Estimates for ideal, clean interfaces

According to ML-predicted r²SCAN+rVV10, an orthorhombic Cu2SnTe3(010)/rutile iridium oxide (100) stack has a work of separation of 1.35 J/m². According to ML-predicted r²SCAN+rVV10, a cubic scandium trialuminide (111)/trigonal platinum diselenide (0001) stack has a work of separation of 0.96 J/m². According to ML-predicted r²SCAN+rVV10, a hexagonal Pt2B(10-10)/rhombohedral La2GeI2(0001) stack (remark: this method failed a lab check: work of separation) has a work of separation of 0.37 J/m². At the ML-predicted r²SCAN+rVV10 level, an orthorhombic Ti9Se2(010)/tetragonal pentaniobium trisilicide (100) stack shows a work of separation of 2.83 J/m². At the ML-predicted r²SCAN+rVV10 level, a δ-NbN(100)/tetragonal barium orthostannate (001) stack (remark: this method failed a lab check: work of separation) shows a work of separation of 0.73 J/m². According to ML-predicted r²SCAN+rVV10, a L12 ThRh3(111)/hexagonal tungsten carbide (10-10) stack has a work of separation of 4.2 J/m². At the ML-predicted r²SCAN+rVV10 level, P42/mnm SnO2(101) on I-42d AgInSe2(101) shows a work of separation of 0.79 J/m². At the ML-predicted r²SCAN+rVV10 level, a tetragonal niobium phosphide (001)/cubic YZn(100) stack shows a work of separation of 3.5 J/m². According to ML-predicted r²SCAN+rVV10, an α-Pa(110)/orthorhombic RbO(011) stack (remark: this method failed a lab check: work of separation) has a work of separation of 1.22 J/m². According to ML-predicted r²SCAN+rVV10, Pmc21 AlGaN2(010) [wurtzite (10-10)] on Cmc21 K2S3(010) has a work of separation of 0.84 J/m². According to ML-predicted r²SCAN+rVV10, a titanium disilicide (001) (Fddd)/orthorhombic barium magnesium fluoride (010) stack (remark: this method failed a lab check: work of separation) has a work of separation of 0.77 J/m². At the ML-predicted r²SCAN+rVV10 level, a CsCl-type YbIn(111)/bcc niobium(100) stack shows a work of separation of 2.86 J/m². According to ML-predicted r²SCAN+rVV10, I4/mcm Ta2B(001) on Im-3m K(100) has a work of separation of 1.14 J/m². According to ML-predicted r²SCAN+rVV10, a L12 VRh3(110)/monoclinic scandium niobate (110) stack (remark: this method failed a lab check: work of separation) has a work of separation of 1.97 J/m². At the ML-predicted r²SCAN+rVV10 level, a bcc niobium(111)/rutile ruthenium dioxide (100) stack shows a work of separation of 5.23 J/m². According to ML-predicted r²SCAN+rVV10, Ga(010) on BaO(110) (rock salt structure) (remark: this method failed a lab check: a work of adhesion's change between two substrates) has a work of separation of 1.29 J/m². At the ML-predicted r²SCAN+rVV10 level, an orthorhombic zirconium monosilicide (001)/orthorhombic Hf3AlN(001) stack shows a work of separation of 2.86 J/m². At the ML-predicted r²SCAN+rVV10 level, Fm-3m HoTe(100) on Pm-3m Ti3AlN(100) shows a work of separation of 2.1 J/m². At the ML-predicted r²SCAN+rVV10 level, a hexagonal hafnium diboride (0001)/hexagonal Mo2GaC(0001) stack shows a work of separation of 6.87 J/m². At the ML-predicted r²SCAN+rVV10 level, a hexagonal iron monostannide (0001)/MAX-phase Ti2AlN(0001) stack shows a work of separation of 4.38 J/m². According to ML-predicted r²SCAN+rVV10, a B2 ErMg(100)/cubic trimolybdenum silicide (100) stack has a work of separation of 3.35 J/m². At the ML-predicted r²SCAN+rVV10 level, an orthorhombic ruthenium diboride (110)/trigonal SrZn2As2(10-11) stack (remark: this method failed a lab check: work of separation) shows a work of separation of 1.29 J/m². According to ML-predicted r²SCAN+rVV10, an orthorhombic SrSn(010)/tetragonal pentatantalum trisilicide (110) stack has a work of separation of 1.8 J/m². According to ML-predicted r²SCAN+rVV10, an orthorhombic diniobium carbide (100)/chalcopyrite silver indium telluride (110) stack (remark: this method failed a lab check: work of separation) has a work of separation of 2.09 J/m².